Rough figures, taken from calculations and perturbed at random

WS2 [P63/mmc], Mn interstitial carrying total charge +2, bulk 2H, unpaired electrons: 5 by approximate r2SCAN -> rate-limiting migration barrier (within the (0 0 1) plane) 0.84 eV
Ga2O3 [C2/m], diffusing Si interstitials with charge +4, β-phase by approximate r2SCAN (remark: In r2SCAN a form with the displaced host atom further from the guest, or the host further rearranged, lies up to 0.2 eV below the lowest compact form) -> migration barrier (along [0 0 1]) 0.95 eV
fcc Ir, interstitial H atom by approximate r2SCAN -> migration enthalpy (in all three dimensions) 0.26 eV
quartz-type GeO2, Cl on the O site paired with a O vacancy in charge state +1 by approximate r2SCAN -> hopping barrier for long-range diffusion (along [0 0 1]) 3.6 eV
ZnSe [F-43m], Mg_int(+2), zinc-blende by approximate r2SCAN -> hopping barrier for long-range diffusion (in all three dimensions) 1 eV
fcc Pt, diffusing O interstitials by approximate r2SCAN -> migration barrier (in all three dimensions) 1.93 eV
zinc-blende AlAs, vacancy-mediated B_Al (V_Al partner) in charge state -3 by approximate HSE06 (remark: The lowest form's or the saddle's largest moves, in the smaller cell and then in HSE06, add up to over 0.8 Å, so HSE06's value is less sure) -> migration energy (in all three dimensions) 2.63 eV
ZnS [F-43m], mobile interstitial Ru carrying total charge +2, zinc-blende by approximate r2SCAN (remark: If the spin changes on the way, to 2 unpaired electrons, the barrier in r2SCAN in the smaller cell could be as low as 1.80 eV; If the spin changes on the way, to 4 unpaired electrons, the barrier in r2SCAN could be as low as 1.71 eV; If the spin changes on the way, to 4 unpaired electrons, the barrier in HSE06 could be as low as 1.87 eV) -> diffusion barrier (in all three dimensions) 2.52 eV
NiSi [Pnma], C(i), orthorhombic by approximate r2SCAN -> energy barrier for diffusion (excluding formation) (along [1 0 0]) 0.74 eV
GaP, Sb interstitial in the -1 charge state, zinc-blende by approximate r2SCAN -> migration barrier (in all three dimensions) 1.77 eV
Sc2O3, Mn_i [+3], bixbyite, unpaired electrons: 4 by approximate r2SCAN -> migration barrier (in all three dimensions) 0.66 eV
ZnO, Be interstitial with charge +2, wurtzite by approximate r2SCAN -> long-range migration barrier (within the (0 0 1) plane) 0.49 eV
GaAs [F-43m], vacancy-mediated Se_As (V_As partner) in the +2 charge state, zinc-blende by approximate r2SCAN (remark: The guest and the vacancy have formal charges of one sign, so they may repel, and be kept together only by the definition) -> migration barrier (in all three dimensions) 2.03 eV
YF3, Sb_int in charge state -1, orthorhombic by approximate HSE06 (remark: The r2SCAN search in 64 sites also met a path whose top is at only about 0.5 eV; The lowest form's or the saddle's largest moves, in the smaller cell and then in HSE06, add up to over 0.8 Å, so HSE06's value is less sure) -> migration energy (within the (0 1 0) plane) 1.09 eV
bulk 2H-WSe2, Pd_int [0] by approximate r2SCAN -> energy barrier for diffusion (excluding formation) (within the (0 0 1) plane) 0.51 eV
SiC [P63mc], diffusing Ge interstitials in the 0 charge state, 4H by approximate r2SCAN -> migration barrier (within the (0 0 1) plane) 2.01 eV
W [Im-3m], vanadium migration by the vacancy mechanism, bcc, on W's site, paired with a vacancy of W by approximate DFT (r2SCAN) -> migration barrier (in all three dimensions) 1.75 eV
hafnon, HfSiO4, Mn interstitial, q = 0, unpaired electrons: 3 by approximate HSE06 -> hopping barrier for long-range diffusion (along [0 0 1]) 0.48 eV
fluorite-type NiSi2, Ta_Ni–V_Ni pair by approximate r2SCAN (remark: In r2SCAN the search met a form with two or more host atoms on other elements' sites, 1.7 eV under the path's top) -> energy barrier for diffusion (excluding formation) (in all three dimensions) 3.25 eV
C, La interstitial in the +3 charge state, diamond-cubic by approximate r2SCAN (remark: In r2SCAN, with 2 unpaired electrons, a form that isn't compact lies up to 1.6 eV below the one that the barrier counts from) -> energy barrier for diffusion (excluding formation) (in all three dimensions) 3.29 eV
InGaZnO4 [P2/m], mobile interstitial Si, q = +4, ordered crystalline by approximate HSE06 (remark: In r2SCAN a form with the displaced host atom further from the guest, or the host further rearranged, lies up to 0.4 eV below the lowest compact form) -> migration barrier (along [0 1 0]) 1.94 eV
BN [F-43m], Al migration by the interstitial mechanism, zinc-blende, charge +3 by approximate r2SCAN -> activation energy for migration (in all three dimensions) 1.92 eV
BeO, mobile interstitial Cr in charge state 0, wurtzite, unpaired electrons: 4 by approximate HSE06 -> migration barrier (in all three dimensions) 1.5 eV
fcc Ag, Co substituting Ag and migrating via a Ag vacancy by approximate r2SCAN -> migration barrier (in all three dimensions) 0.96 eV